About these data: all values are estimated by a machine-learned model of the named method and are neither calculated nor measured. Some random noise has been added.

The estimated r²SCAN result for the bulk-to-interface transfer energy (dopant energy at the best interface site minus that in the semiconductor) of an extra Li atom between lattice sites at the plane of contact between Ir₂Si and SiGe (001) (remark: an idealized interface) is -0.4 eV.
Within the estimated r2SCAN+rVV10 approximation, the separation energy per unit area (after relaxation, impurity kept on the side that minimizes the energy) for palladium (111) deposited over 14.4 atoms/nm² of B on ruthenium dioxide (100) (rutile structure) (remark: this method has passed no lab check, and failed one on pairs that react) takes the value about 3.1 J m-2.
For reference, the estimated r²SCAN dopant segregation energy (positive if the dopant prefers the semiconductor interior to every interface site) for a substitutional Mg atom at the interface between lanthanum monosilicide and germanium (110) (remark: an idealized interface) is -1.41 eV.
The estimated HSE06 functional places the binding energy of the complex (neutral pair from neutral constituents, isolated defects minus complex) for an arsenic–zirconium defect pair (As_O–Zr_Zn) in indium gallium zinc oxide (P2/m, ordered alloy) at 0.6 eV.
